{"compound": "LiCd2GaTe4", "space_group": "I-42m", "method": "ML-r2SCAN+rVV10 and r2SCAN", "maximum longitudinal piezoelectric voltage coefficient g33* [mV m/N]": 26}
{"compound": "rhombohedral Ag3SeI", "space_group": "R3", "method": "ML-r2SCAN meta-GGA", "maximum longitudinal piezoelectric voltage coefficient g33* [mV m/N]": 94}
{"compound": "rhombohedral ordered Mg0.8Zn0.2S", "space_group": "R3m", "method": "ML-r2SCAN+rVV10 and r2SCAN", "maximum longitudinal piezoelectric voltage coefficient g33* [mV m/N]": 91}
{"compound": "orthorhombic CaTeTi4O11", "space_group": "Pna2_1", "method": "ML-r2SCAN+U and HSE06", "maximum longitudinal piezoelectric voltage coefficient g33* [mV m/N]": 40}
{"compound": "Na2HgI4", "space_group": "P-42m", "method": "ML-r2SCAN+rVV10 and r2SCAN", "maximum longitudinal piezoelectric voltage coefficient g33* [mV m/N]": 254}
{"compound": "orthorhombic AgInCl4", "space_group": "Pna2_1", "method": "ML-r2SCAN+rVV10 and r2SCAN", "maximum longitudinal piezoelectric voltage coefficient g33* [mV m/N]": 230}
{"compound": "AgCdGaS3", "space_group": "Cm", "method": "ML-r2SCAN meta-GGA", "maximum longitudinal piezoelectric voltage coefficient g33* [mV m/N]": 81}
{"compound": "orthorhombic TiSnTe4", "space_group": "Cmc2_1", "method": "ML-r2SCAN+rVV10 and r2SCAN", "maximum longitudinal piezoelectric voltage coefficient g33* [mV m/N]": 81}